Approximate values from a learned model for materials that may not exist (not simulated directly):

C<sub>8</sub>H<sub>6</sub>Cl<sub>2</sub>CdN<sub>4</sub> (space group No. 63); ML-r2SCAN+rVV10; hole eff. mass: 2.57 m₀
RhAgAs<sub>2</sub> (space group No. 139); ML-r²SCAN; shear modulus G: 27.0 GPa
Si<sub>1−x</sub>Ge<sub>x</sub> (x = 0.03125)/germanium heterojunction grown on GaAs(001); ML-HSE06 + spin-orbit coupling (remark: this method failed a lab check); CBO (Ge relative to Si<sub>0.96875</sub>Ge<sub>0.03125</sub>): 0.68 eV
Cs<sub>7</sub>TcCl<sub>3</sub>F<sub>8</sub> (space group No. 41); ML-r²SCAN; r2SCAN electronic dielectric constant: 2.43
Sm<sub>2</sub>Hf<sub>2</sub>O<sub>7</sub> (space group No. 227), (211) facet, from the bulk band edges; ML-r²SCAN (remark: 4f levels left out); ionization energy: 5.46 eV
Fr<sub>2</sub>TlAgI<sub>6</sub> (space group No. 225); ML-HSE; predicted energy band gap: 0.00 eV
Mn<sub>4</sub>Co<sub>8</sub>Ge<sub>3</sub>Si (space group No. 12); ML-r²SCAN; ΔH<sub>f</sub>: -0.29 eV/atom
Zn<sub>x</sub>Cd<sub>1−x</sub>Se (x = 0.4375)/In<sub>x</sub>Ga<sub>1−x</sub>As (x = 0.625) heterojunction grown on InP(001); ML-HSE06 + spin-orbit coupling (remark: this method failed a lab check); CBO (In<sub>0.625</sub>Ga<sub>0.375</sub>As relative to Zn<sub>0.4375</sub>Cd<sub>0.5625</sub>Se): -0.30 eV
TiO<sub>2</sub> (space group No. 60), N<sub>O</sub>; ML-r2SCAN with HSE06 band edges (remark: further charges may be stable); (1+/0) defect level above the top of the valence band: 1.58 eV
monolayer GaTe on ZrC(100); ML-r2SCAN+rVV10 with HSE06 band edges (remark: this method failed a lab check); electron barrier height: 0.49 eV
Pu<sub>4</sub>SbSeI<sub>4</sub> (space group No. 10); ML-r²SCAN; shear modulus G: 11.0 GPa
ScZr4P4 (space group I4/m), (310) surface; ML-BEEF-vdW, on RPBE's structures; E<sub>ads</sub>(H) from BEEF-vdW: -0.52 eV